Machine-learning estimates, not calculations

compound & theory & remark & result \\
\hline
MoC(10$\bar{1}$0)/Bi$_2$S$_3$(100) & ML-r2SCAN+rVV10 & this method failed a lab check: work of separation & work of interfacial separation 0.86 J m⁻² \\
Pb(111) on TiB(101) (FeB structure) & ML-r2SCAN+rVV10 & this method has passed no lab check, and failed one on pairs that react & work of separation (WoS) 1.94 J m⁻² \\
I4/mmm Pa(101) on P63/mmc Pt2B(10-10) & ML-r2SCAN+rVV10 & - & work of interfacial separation 4.83 J m⁻² \\
CuAu(110)/YCuS$_2$(100) & ML-r2SCAN+rVV10 & this method failed a lab check: work of separation & work of interfacial separation 1.07 J m⁻² \\
Pm-3m YMg(111) on Fm-3m NiSi2(110) & ML-r2SCAN+rVV10 & - & work of interfacial separation 2.42 J m⁻² \\
cubic ZnS(110)/CaGeN$_2$(001) & ML-r2SCAN+rVV10 & - & work of interfacial separation 1.3 J m⁻² \\
Im-3m Fe(110) on F-43m AlAs(110) & ML-r2SCAN+rVV10 & this method failed a lab check: work of separation & work of interfacial separation 2.29 J m⁻² \\
CoAl(110) bonded to MgF$_2$(101) & ML-r2SCAN+rVV10 & this method failed a lab check: a work of adhesion's change between two substrates & work of separation (WoS) 0.6 J m⁻² \\
Pd$_4$S(100)/MnPt(110) & ML-r2SCAN+rVV10 & - & work of interfacial separation 3.48 J m⁻² \\
LuPd(100)/BaTiSi$_3$O$_9$(0001) & ML-r2SCAN+rVV10 & this method failed a lab check: work of separation & work of interfacial separation 2.13 J m⁻² \\
Ni(001) on KBr(110) (rock salt structure) & ML-r2SCAN+rVV10 & this method failed a lab check: a work of adhesion's change between two substrates & work of separation (WoS) 0.56 J m⁻² \\
I4/m Ti5Te4(100) on I41/amd TiO2(101) & ML-r2SCAN+rVV10 & this method failed a lab check: work of separation & work of interfacial separation 0.79 J m⁻² \\
Pnma TiSi(001) on Pm-3m HoTl(110) & ML-r2SCAN+rVV10 & - & work of interfacial separation 2.3 J m⁻² \\
Ac(111)/K$_2$PdCl$_4$(100) & ML-r2SCAN+rVV10 & this method failed a lab check: work of separation & work of interfacial separation 1.95 J m⁻² \\
P4132 Mo3Al2C(110) on P4/mbm Nb3Si2(110) & ML-r2SCAN+rVV10 & - & work of interfacial separation 5.09 J m⁻² \\
hexagonal BaNiO₃(101̄0)/rhombohedral La₄Ti₃O₁₂(0001) junction & ML-r2SCAN+rVV10 & - & work of interfacial separation 1.01 J m⁻² \\
P63mc CdBr2(0001) [4H polytype] on P-3m1 Nd2O2Se(0001) & ML-r2SCAN+rVV10 & - & work of interfacial separation 0.47 J m⁻² \\
P6222 TaGe2(10-10) on Fm-3m Ag(100) & ML-r2SCAN+rVV10 & - & work of interfacial separation 2.02 J m⁻² \\
Fm-3m AgBr(100) on Fd-3m Ge(111) & ML-r2SCAN+rVV10 & - & work of interfacial separation 0.93 J m⁻² \\
NbRu(110)/PtCoO$_2$(0001) & ML-r2SCAN+rVV10 & - & work of interfacial separation 6.74 J m⁻² \\
P63/mmc MnAs(10-10) on P-421m AgYTe2(101) & ML-r2SCAN+rVV10 & this method failed a lab check: work of separation & work of interfacial separation 0.7 J m⁻² \\
CoAl(110) bonded to Ta$_2$O$_5$(110) & ML-r2SCAN+rVV10 & this method failed a lab check: a work of adhesion's change between two substrates & work of separation (WoS) 1.34 J m⁻² \\
TiTc(111)/BaF$_2$(111) & ML-r2SCAN+rVV10 & this method failed a lab check: work of separation & work of interfacial separation 1.41 J m⁻² \\
SrGa$_4$(112)/HoN(100) & ML-r2SCAN+rVV10 & this method failed a lab check: work of separation & work of interfacial separation 1.07 J m⁻² \\
Pm-3m HoHg(100) on I-42m Zr3GeO8(001) & ML-r2SCAN+rVV10 & this method failed a lab check: work of separation & work of interfacial separation 3.62 J m⁻² \\
SrBi$_2$O$_4$(100)/AgAlO$_2$(10$\bar{1}$0) & ML-r2SCAN+rVV10 & - & work of interfacial separation 0.39 J m⁻² \\
Sb$_2$Se$_3$(100)/LaScO$_3$(001) & ML-r2SCAN+rVV10 & - & work of interfacial separation 0.61 J m⁻² \\
P63/mmc PtSb(10-10) on Fm-3m LaS(100) & ML-r2SCAN+rVV10 & - & work of interfacial separation 1.48 J m⁻² \\
Pm-3m LuMg(100) on Pm-3n Mo3Si(100) & ML-r2SCAN+rVV10 & - & work of interfacial separation 3.39 J m⁻² \\
PdGe(101)/ZrNi$_3$(10$\bar{1}$0) & ML-r2SCAN+rVV10 & - & work of interfacial separation 3.36 J m⁻² \\
P63/mmc Tc(0001) on P42/mnm ZnSb2O6(100) & ML-r2SCAN+rVV10 & this method failed a lab check: work of separation & work of interfacial separation 3.11 J m⁻² \\
I41md NbAs(101) on I4/mmm MoSi2(001) & ML-r2SCAN+rVV10 & - & work of interfacial separation 2.8 J m⁻² \\